Output of a DFT surrogate for materials that may not exist (not calculations)

Calculations on AlGaAs<sub>2</sub> with an a-Ga<sub>0.6</sub>Be<sub>0.4</sub>O<sub>0.79</sub>N<sub>0.34</sub> overlayer with ML-r²SCAN with hybrid band edges (remark: a learned potential made the glass; this method failed a lab check) yield a barrier height for electrons going from AlGaAs<sub>2</sub> to Ga<sub>0.6</sub>Be<sub>0.4</sub>O<sub>0.79</sub>N<sub>0.34</sub> of -0.01 eV.
Calculations on amorphous Hf0.6P0.4O2.2 on 4H-SiC with ML-r²SCAN with hybrid band edges (remark: a learned potential made the glass; this method failed a lab check) yield a barrier height for electrons going from 4H-SiC to Hf<sub>0.6</sub>P<sub>0.4</sub>O<sub>2.2</sub> of 2.17 eV.
Calculations on GaN with an a-Zr<sub>0.8</sub>Ga<sub>0.2</sub>Se<sub>1.63</sub>N<sub>0.18</sub> overlayer with ML-r²SCAN with hybrid band edges (remark: a learned potential made the glass; this method failed a lab check) yield a barrier height for electrons going from GaN to Zr<sub>0.8</sub>Ga<sub>0.2</sub>Se<sub>1.63</sub>N<sub>0.18</sub> of 0.72 eV.
With ML-r²SCAN with hybrid band edges, we obtain for SiGe<sub>3</sub> with an a-SiO<sub>2</sub> overlayer (remark: a learned potential made the glass; this method failed a lab check) a barrier height for electrons going from SiGe<sub>3</sub> to SiO<sub>2</sub> of 3.95 eV.
With ML-r²SCAN with hybrid band edges, we obtain for single-layer WSe<sub>2</sub> with an a-Sc<sub>0.8</sub>Zr<sub>0.2</sub>O<sub>1.37</sub>N<sub>0.15</sub> overlayer (remark: a learned potential made the glass; this method failed a lab check) a barrier height for electrons going from WSe<sub>2</sub> to Sc<sub>0.8</sub>Zr<sub>0.2</sub>O<sub>1.37</sub>N<sub>0.15</sub> of 1.83 eV.
With ML-r²SCAN with hybrid band edges, we obtain for amorphous Sm0.6Si0.4O1.7 on GaN (remark: a learned potential made the glass; this method failed a lab check; 4f levels left out) a barrier height for electrons going from GaN to Sm<sub>0.6</sub>Si<sub>0.4</sub>O<sub>1.7</sub> of 2.42 eV.
With ML-r²SCAN with hybrid band edges, we obtain for 4H-SiC with an a-Y<sub>0.8</sub>Zn<sub>0.2</sub>O<sub>1.4</sub> overlayer (remark: a learned potential made the glass; this method failed a lab check) a barrier height for electrons going from 4H-SiC to Y<sub>0.8</sub>Zn<sub>0.2</sub>O<sub>1.4</sub> of -0.39 eV.
Calculations on InAs with an a-Al<sub>2</sub>Sr<sub>2</sub>O<sub>5</sub> overlayer with ML-r²SCAN with hybrid band edges (remark: a learned potential made the glass; this method failed a lab check) yield a barrier height for electrons going from InAs to Al<sub>2</sub>Sr<sub>2</sub>O<sub>5</sub> of 3.29 eV.
With ML-r²SCAN with hybrid band edges, we obtain for Si with an a-AlO<sub>1.29</sub>N<sub>0.14</sub> overlayer (remark: a learned potential made the glass; this method failed a lab check) a barrier height for electrons going from Si to Al<sub>1</sub>O<sub>1.29</sub>N<sub>0.14</sub> of 1.41 eV.
With ML-r²SCAN with hybrid band edges, we obtain for GaN with an a-Zn<sub>0.9</sub>Al<sub>0.1</sub>O<sub>1.05</sub> overlayer (remark: a learned potential made the glass; this method failed a lab check) a barrier height for electrons going from GaN to Zn<sub>0.9</sub>Al<sub>0.1</sub>O<sub>1.05</sub> of -0.39 eV.
With ML-r²SCAN with hybrid band edges, we obtain for GaN with an a-NbO<sub>1.52</sub>N<sub>0.65</sub> overlayer (remark: a learned potential made the glass; this method failed a lab check) a barrier height for electrons going from GaN to Nb<sub>1</sub>O<sub>1.52</sub>N<sub>0.65</sub> of 0.18 eV.
With ML-r²SCAN with hybrid band edges, we obtain for amorphous Si0.6Sc0.4O1.8 on GaN (remark: a learned potential made the glass; this method failed a lab check) a barrier height for electrons going from GaN to Si<sub>0.6</sub>Sc<sub>0.4</sub>O<sub>1.8</sub> of 3.26 eV.